Output of a DFT surrogate for materials that may not exist.

[ML-r2SCAN meta-GGA] La2Ni5Ga4 [Fmmm, No. 69]: ⟨ε_2^inter⟩ (800–2500 nm) = 37.2
[ML-r2SCAN meta-GGA] BiGa3 [Pmmn, No. 59]: ⟨ε_2^inter⟩ (800–2500 nm) = 69.0
[ML-r2SCAN meta-GGA] YNi2RuGa4 [R-3m, No. 166]: ⟨ε_2^inter⟩ (800–2500 nm) = 28.8
[ML-r2SCAN meta-GGA] Ti9V2Fe6Ru [P4/mmm, No. 123]: ⟨ε_2^inter⟩ (800–2500 nm) = 29.8
[ML-r2SCAN meta-GGA] Y6Ru5Au [Immm, No. 71]: ⟨ε_2^inter⟩ (800–2500 nm) = 29.2
[ML-r2SCAN+rVV10] Ca2InP2 [P4/mbm, No. 127]: ⟨ε_2^inter⟩ (800–2500 nm) = 7.9
[ML-r2SCAN meta-GGA] Hf2Ga10Ag3Pt [P2]: ⟨ε_2^inter⟩ (800–2500 nm) = 52.6
[ML-r2SCAN meta-GGA] Lu2Tl [P6_3/mmc, No. 194]: ⟨ε_2^inter⟩ (800–2500 nm) = 26.9
[ML-r2SCAN meta-GGA] Sr2MgAu3In4 [P-4m2, No. 115]: ⟨ε_2^inter⟩ (800–2500 nm) = 24.9
[ML-r2SCAN meta-GGA] Rh5RuGa6 [Cmmm]: ⟨ε_2^inter⟩ (800–2500 nm) = 17.7
[ML-r2SCAN meta-GGA] La5SbSe5 [C2/m]: ⟨ε_2^inter⟩ (800–2500 nm) = 3.3
[ML-r2SCAN meta-GGA] Cu5Au6Sb [P2/m, No. 10]: ⟨ε_2^inter⟩ (800–2500 nm) = 52.2